C16H12MnO12 (P-1, #2) by ML-r2SCAN+rVV10 → G 13.2 GPa
Rh3Ti4 (P-1, #2), (01-3) face by ML-r2SCAN → vacuum work function 4.25 eV
MnPdBa (R32, #155), (0001) face by ML-r2SCAN → vacuum work function 2.07 eV
PtRe3InN3 (C2/m, #12), (201) face by ML-r2SCAN → vacuum work function 4.81 eV
AlAs1−xPx (x = 0.0625)/InxGa1−xP (x = 0.375) heterostructure, coherently strained to (001)-oriented GaAs by ML-HSE06 with spin–orbit coupling (remark: this method failed a lab check) → valence band offset of AlAs0.9375P0.0625 with respect to In0.375Ga0.625P -0.15 eV
amorphous Se0.73Te0.19Ge0.08 by ML-r2SCAN (remark: a learned potential made the glass) → ε(0) 13.0
SnRbH (P2_1/m, #11) by ML-r2SCAN+rVV10 → m_e* 0.190 m_e
Cu4Zn4Mn2Sc2Sm3 (P4/nmm, #129), (112) face by ML-r2SCAN → NH3 adsorption energy using the regularized-restored SCAN (r²SCAN) functional -1.15 eV
Mg3SrSiN4 (P4_2/m, #84) by ML-r2SCAN → bulk modulus B 128 GPa
C8H7NO3 (Pc) by ML-r2SCAN+U → formation energy from the elements -0.29 eV/atom
HgMgTe2 (Pmn2_1, #31) by ML-GW (G0W0@r2SCAN) → predicted VBM–CBM gap 1.57 eV
InP/In0.1875Al0.8125As0.75Sb0.25 heterostructure, coherently strained to (001)-oriented GaAs by ML-HSE06 with spin–orbit coupling (remark: this method failed a lab check) → valence band offset of InP with respect to In0.1875Al0.8125As0.75Sb0.25 -0.41 eV
Ta3Cr3C (Fd-3m, #227) by ML-r2SCAN → predicted VBM–CBM gap 0.00 eV
Zr3Ti on amorphous HfO2 by ML-r2SCAN (remark: a learned potential made the glass; this method failed a lab check) → EWF 3.54 eV
tin tungsten gallium oxide glass (W/(Sn+W+Ga) = 0.18, Ga/(Sn+W+Ga) = 0.12) by ML-r2SCAN with HSE06's shift (remark: a learned potential made the glass; this method failed a lab check) → predicted Tauc optical gap 3.24 eV
BeCa2SiS4 (I-42m, #121) by ML-r2SCAN+rVV10 → bulk modulus B 62 GPa
Pt12NiCo3 (P4/mmm, #123) by ML-r2SCAN → bare plasma frequency ω_pl 5.38 eV
amorphous Co81P14Nb3C2 by ML-r2SCAN (remark: a learned potential made the glass) → energy of formation from the elements -0.03 eV/atom
a-SiO2/a-HfO2 heterostructure with a ternary oxide interlayer of 50 cation% Ba and 50 cation% In at a cation sheet density of 3.6×10¹⁴ cm⁻² by ML-r2SCAN (remark: a learned potential made the glass; this method failed a lab check; the HfO2 is largely crystalline) → Vth change -0.909 V
P63/mmc C(0001) on Pnma CaZrO3(010), fit 2 by ML-r2SCAN+rVV10 with HSE06 band edges (remark: this method failed a lab check) → Φ_Bn 3.59 eV
amorphous Zr85Si15 oxide by ML-r2SCAN+rVV10 (remark: a learned potential made the glass) → E 128 GPa
GaCrTeO6 (P-31c) by ML-r2SCAN+U (remark: without LO-TO splitting) → highest-frequency Γ mode without LO–TO splitting 754 cm-1
Cr3Tl2Rb4Cs3F18 (P6_3mc, #186) by ML-HSE06 → electronic contribution to the dielectric constant 2.35
K6Na2MnW6O24·12H2O (R-3m, #166) by ML-HSE06 → predicted VBM–CBM gap 4.23 eV